Estimated by a model fitted to DFT

Q: What does ML-estimated r²SCAN+rVV10 give for hexagonal Ti2AlC(0001) on top of cubic LaN(100) (remark: this method failed a lab check: work of separation)?
A: The work of separation is 2.48 J/m².

Task: estimate the ML-estimated r²SCAN+rVV10 result for TiSi2(010) (Cmcm) on top of tetragonal W5Si3(100).
Answer: work of separation 3.64 J/m²

Task: estimate the ML-estimated r²SCAN+rVV10 result for orthorhombic CaTiO3(100) on top of tetragonal Ba3In2O6(001).
Answer: work of separation 0.81 J/m²

Q: What does ML-estimated r²SCAN+rVV10 give for CsCl-type TmTl(110) on top of rhombohedral LaCuO3(10-14)?
A: The work of separation is 4.27 J/m².

Task: estimate the ML-estimated r²SCAN+rVV10 result for α-Al(111) on top of trirutile Bi2MgO6(101) (remark: this method failed a lab check: work of separation).
Answer: work of separation 8.43 J/m²

Task: estimate the ML-estimated r²SCAN+rVV10 result for orthorhombic VB(010) on top of cubic Co2MnGa(110).
Answer: work of separation 5.04 J/m²

Q: What does ML-estimated r²SCAN+rVV10 give for Pt3Sn(111) on TiN(001) (rock salt structure) (remark: this method has passed no lab check, and failed one on pairs that react)?
A: The work of separation is 2.12 J/m².

Task: estimate the ML-estimated r²SCAN+rVV10 result for Pm-3m MgPd(100) on I4/mmm In(110).
Answer: work of separation 2.55 J/m²